Approximate values from a learned model for possibly hypothetical materials:

Compound, Symmetry, Theory, Remark, "κ_L,min [W m⁻¹ K⁻¹]"
monoclinic La15Al6GaRu3Rh, "P2/m, no. 10", ML-r²SCAN, "probably metallic, and in good metals electrons carry most of the heat", 0.436
monoclinic BaV2O6 (barium metavanadate), "C2/c, no. 15", ML-r2SCAN+U, -, 0.643
rhombohedral SnCaTi(PO4)3, "R3c, no. 161", ML-r2SCAN+U, -, 1.51
orthorhombic CrB4 (chromium tetraboride), "Immm, no. 71", ML-r²SCAN, "probably metallic, and in good metals electrons carry most of the heat", 3.10
triclinic MnGe2Co4, "P-1, no. 2", ML-r2SCAN+U, "probably metallic, and in good metals electrons carry most of the heat", 1.19
hexagonal Lu4C2SnGe, "P6_3/mmc, no. 194", ML-r²SCAN, "probably metallic, and in good metals electrons carry most of the heat", 0.746
trigonal ZrV2Al3, "P312, no. 149", ML-r²SCAN, "probably metallic, and in good metals electrons carry most of the heat", 1.26
Ho(OH)2Br, P-4, ML-r2SCAN+rVV10, -, 0.89
Ca3Co2Ge7, Cmmm, ML-r²SCAN, "probably metallic, and in good metals electrons carry most of the heat", 0.789
tetragonal RhGeBa2, "P4/mmm, no. 123", ML-r²SCAN, "probably metallic, and in good metals electrons carry most of the heat", 0.282
monoclinic BaCa2Al15Zn6, "P2/m, no. 10", ML-r²SCAN, "probably metallic, and in good metals electrons carry most of the heat", 0.92
tetragonal Ta3Al2, "P4_2/mnm, no. 136", ML-r²SCAN, "probably metallic, and in good metals electrons carry most of the heat", 0.96
Cd2Bi2Pt3Au2, R-3m, ML-r2SCAN+rVV10, "probably metallic, and in good metals electrons carry most of the heat", 0.409
MnScIrO6, P-31c, ML-r2SCAN+U, "probably metallic, and in good metals electrons carry most of the heat", 1.58
monoclinic K2Cu2ZrS4, "C2/m, no. 12", ML-r²SCAN, -, 0.729
Sc8CoNi7Ge4, R3, ML-r²SCAN, "probably metallic, and in good metals electrons carry most of the heat", 1.05
rhombohedral CsCaH3 (caesium calcium hydride), "R-3m, no. 166", ML-r²SCAN, -, 0.620
Ti3Pd4In2, C2/m, ML-r²SCAN, "probably metallic, and in good metals electrons carry most of the heat", 0.745
triclinic Se2NbHf3(AsO4)6, "P1, no. 1", ML-r2SCAN+U, -, 0.721
cubic TiY3N4, "Pm-3m, no. 221", ML-r²SCAN, "probably metallic, and in good metals electrons carry most of the heat", 1.79
orthorhombic BaZnSi2Cl7, "Ama2, no. 40", ML-r²SCAN, -, 0.389
tetragonal Ta2PtAl, "I4/mmm, no. 139", ML-r²SCAN, "probably metallic, and in good metals electrons carry most of the heat", 0.753
Ba3Al4, Immm, ML-r²SCAN, "probably metallic, and in good metals electrons carry most of the heat", 0.385
tetragonal Pd5InGa, "P4/mmm, no. 123", ML-r²SCAN, "probably metallic, and in good metals electrons carry most of the heat", 0.744